Surrogate-model predictions

Compound & Symmetry & Case & Theory & Remark & Result \\
\hline
monoclinic HfO2 & P21/c & F_O-C_i complex & estimated HSE06 & - & complex binding energy for total charge +3 -0.25 eV \\
low quartz (SiO2) & - & nearest-neighbor pair of a Ga_O substitution and B on the Si site & ML-estimated HSE06 & - & fixed-charge binding energy (q = 0) 3.07 eV \\
silicon & - & complex of Ag replacing a Si atom and Te at a Si site & ML-estimated HSE06 & shallow levels aren't counted & energy of the 0/-1 transition above the valence band top 0.91 eV \\
monoclinic ZrO2 & - & B on the Zr sublattice in the first coordination shell of the O_i defect & surrogate HSE06 & - & binding energy (positive if they attract) (B_Zr(0) + O_i(+2) → B_Zr–O_i(+2)) 1.43 eV \\